Estimates, from a fitted model

Columns: ML-estimated characteristic Debye temperature [kelvins]; ML-estimated H_V [GPa]
silver sodium tantalum telluride Ag0.297Na0.003TaTe2 | 150 2.31
Eu2Si2O7 | 430 9.2
cadmium rhodium sulfide Cd4Rh3S10 [#55] | 270 3.56
silver palladium fluoride Ag2PdF4 | 180 1.33
K2Fe3P4H4O12 | 390 3.77
titanium platinum oxide Ti4Pt2O | 320 9.7
intermetallic LaAlPd | 230 4.76
intermetallic GaPtSn | 210 4.14
LaTe4Ga | 200 1.87
CePOs | 260 8.2
Ce2RuMg8 [P4/mmm] | 280 2.11
intermetallic SrCuPb2 | 180 1.61
sodium zirconium niobium oxide Na2Zr2Nb2O | 280 4.07
LaNi2P0.58Ge1.42 | 330 5.4
intermetallic Al5Ti2 | 640 4.78
CaSr2Sb2 | 210 2.14